These calculated values have been blurred a little, so none is exact

approximate HSE predicts that Sr on Hf's site next to interstitial F in monoclinic HfO2 in P21/c (remark: Sr_Hf–F_i can rearrange into a lower defect; F_i can rearrange into a lower defect) has a binding energy Eb (> 0 is attractive) for EF = Ev + Eg/2 of 0.27 eV.

approximate HSE predicts that a defect pair of substitutional Ca on the Y site and substitutional Ca on the Y site (Ca_Y–Ca_Y) in C-type Y₂O₃ has a binding energy Eb (> 0 is attractive) for Ca_Y (q = 0) + Ca_Y (q = 0) ⇌ (Ca_Y-Ca_Y) (q = 0) of 0.62 eV.

approximate HSE gives a defect pair of substitutional In on the Ga site and substitutional P on the N site (In_Ga–P_N) in wurtzite GaN in P6₃mc a binding energy Eb (> 0 is attractive) for In_Ga (q = 0) + P_N (q = +1) ⇌ (In_Ga-P_N) (q = +1) of -0.24 eV.

approximate HSE predicts that a defect pair of substitutional Li on the Al site and substitutional Sc on the Al site (Li_Al–Sc_Al) in wurtzite AlN in P6₃mc has a binding energy Eb (> 0 is attractive) for neutral pair from neutral constituents of 0.53 eV.

approximate HSE predicts that F on O's site next to interstitial O in β-Ga2O3 in C2/m (remark: the host may rearrange around F_O–O_i(+2)) has a binding energy Eb (> 0 is attractive) for F_O (q = +1) + Oᵢ (q = +1) ⇌ (F_O-Oᵢ) (q = +2) of -0.4 eV.

approximate HSE predicts that C on O's site next to Ge on Si's site in α-quartz SiO2 in P3221 (remark: C_O–Ge_Si(+3) can rearrange into a lower defect; C_O–Ge_Si(+3) has rearranged away from the named sites; C_O–Ge_Si(+3) may not be converged; C_O–Ge_Si can rearrange into a lower defect; the host may rearrange around C_O–Ge_Si(+3)) has a binding energy Eb (> 0 is attractive) for p-type limit, EF = Ev of 2.49 eV.

approximate HSE predicts that a defect pair of substitutional Al on the B site and substitutional Mg on the B site (Al_B–Mg_B) in h-BN in P6₃/mmc (remark: Al_B–Mg_B(-1) is lower with its parts further apart) has a binding energy Eb (> 0 is attractive) for Al_B (q = 0) + Mg_B (q = -1) ⇌ (Al_B-Mg_B) (q = -1) of 1.61 eV.

approximate HSE gives Li on Zn's site next to interstitial H in InGaZnO4 in P2/m (an ordered alloy) a binding energy Eb (> 0 is attractive) for Li_Zn (q = -1) + Hᵢ (q = +1) ⇌ (Li_Zn-Hᵢ) (q = 0) of 0.95 eV.

approximate HSE predicts that In on Ga's site next to Se on As's site in zinc-blende GaAs in F-43m has a binding energy Eb (> 0 is attractive) for p-type limit, EF = Ev of 0 eV.

approximate HSE gives a defect pair of substitutional C on the As site and H in an interstitial position (C_As–Hᵢ) in zinc blende BAs a binding energy Eb (> 0 is attractive) for C_As (q = -1) + Hᵢ (q = +1) ⇌ (C_As-Hᵢ) (q = 0) of 1.84 eV.

approximate HSE predicts that a defect pair of substitutional Hf on the In site and substitutional N on the O site (Hf_In–N_O) in c-In₂O₃ has a binding energy Eb (> 0 is attractive) for Hf_In (q = +1) + N_O (q = +1) ⇌ (Hf_In-N_O) (q = +2) of -0.31 eV.

approximate HSE gives a defect pair of substitutional C on the O site and substitutional C on the O site (C_O–C_O) in hafnium zirconium oxide HfZrO₄ in Pc (atomically ordered alloy) (remark: a level of C_O–C_O may be missing) a binding energy Eb (> 0 is attractive) for neutral pair from neutral constituents of 4.81 eV.

approximate HSE gives the B–vacancy pair (B_C–V_C) in diamond (C) a binding energy Eb (> 0 is attractive) for B_C (q = -1) + V_C (q = +2) ⇌ (B_C-V_C) (q = +1) of 3.27 eV.

approximate HSE predicts that a defect pair of substitutional P on the Si site and a C interstitial (P_Si–Cᵢ) in 4H-SiC has a binding energy Eb (> 0 is attractive) for neutral pair from neutral constituents of 2.42 eV.

approximate HSE gives a defect pair of a C substitutional and Fe in an interstitial position (C_Si–Feᵢ) in c-Si a binding energy Eb (> 0 is attractive) for neutral pair from neutral constituents of 0.16 eV.

approximate HSE gives a defect pair of substitutional N on the O site and H in an interstitial position (N_O–Hᵢ) in rhombohedral LaAlO₃ in R3̄c a binding energy Eb (> 0 is attractive) for neutral pair from neutral constituents of 5.09 eV.